Properties predicted by machine learning.

Within ML-HSE06 hybrid DFT, tetragonal Nb2Sc in I4/mmm, tetragonal is found to have an estimated E_g of 0.0 eV.
orthorhombic CoInBa2O5 in Cmc2_1, orthorhombic was studied in ML-HSE06 hybrid DFT, where its estimated E_g equals 3.2 eV.
Within ML-HSE06 hybrid DFT, tetragonal Sr3P4Os6O28 in P4mm, tetragonal is found to have an estimated E_g of 0.9 eV.
Within ML-HSE06 hybrid DFT, tetragonal GaNaAs2O7 in P-42_1m, tetragonal is found to have an estimated E_g of 4.7 eV.
Within ML-HSE06 hybrid DFT, hexagonal Sn2GaInY3 in P-62m, hexagonal is found to have an estimated E_g of 0.0 eV.
Within ML-HSE06 hybrid DFT, Sr3Al2N4 in Pnna is found to have an estimated E_g of 3.1 eV.
Within ML-HSE06 hybrid DFT, triclinic CrNaGe4Se4S3 in P-1, triclinic is found to have an estimated E_g of 1.6 eV.
Within ML-HSE06 hybrid DFT, monoclinic AgLaSe2 in Pm, monoclinic is found to have an estimated E_g of 1.7 eV.
Within ML-HSE06 hybrid DFT, orthorhombic GeMoS2 in Cmce, orthorhombic is found to have an estimated E_g of 0.1 eV.
Within ML-HSE06 hybrid DFT, orthorhombic InBiY2O7 in C222_1, orthorhombic is found to have an estimated E_g of 2.6 eV.
orthorhombic SnBa2KCsSe2S8 in Pmc2_1, orthorhombic was studied in ML-HSE06 hybrid DFT, where its estimated E_g equals 2.2 eV.
Within ML-HSE06 hybrid DFT, rhombohedral NiTlAsO4 in R-3, rhombohedral is found to have an estimated E_g of 4.3 eV.
Within ML-HSE06 hybrid DFT, SrIr2O5 in P-62c is found to have an estimated E_g of 0.0 eV.
Within ML-HSE06 hybrid DFT, K5TlF8 in P-1 is found to have an estimated E_g of 5.5 eV.
Within ML-HSE06 hybrid DFT, monoclinic Mo3O5 in P2_1/c, monoclinic is found to have an estimated E_g of 0.6 eV.
Within ML-HSE06 hybrid DFT, MoS2F2 in Pmc21 is found to have an estimated E_g of 2.5 eV.
monoclinic Tl3HSe2O8 in C2/m, monoclinic was studied in ML-HSE06 hybrid DFT, where its estimated E_g equals 4.6 eV.
Within ML-HSE06 hybrid DFT, monoclinic ZrHfB4O10 in Cm, monoclinic is found to have an estimated E_g of 6.1 eV.
monoclinic GaInSi3Se5O4 in Pc, monoclinic was studied in ML-HSE06 hybrid DFT, where its estimated E_g equals 3.1 eV.
monoclinic AlHo5Te5 in C2/m, monoclinic was studied in ML-HSE06 hybrid DFT (remark: 4f levels left out), where its estimated E_g equals 0.0 eV.
InGaO2 in Ima2 was studied in an ML model of an optimally tuned hybrid with spin-orbit coupling, where its estimated E_g equals 1.5 eV.
BiMnCl6 in C2 was studied in ML-HSE06 hybrid DFT, where its estimated E_g equals 1.6 eV.
tetragonal WCs3F8 in I-42m, tetragonal was studied in ML-HSE06 hybrid DFT, where its estimated E_g equals 3.0 eV.
Within ML-HSE06 hybrid DFT, monoclinic ZrHPO4F2 in C2/m, monoclinic is found to have an estimated E_g of 6.3 eV.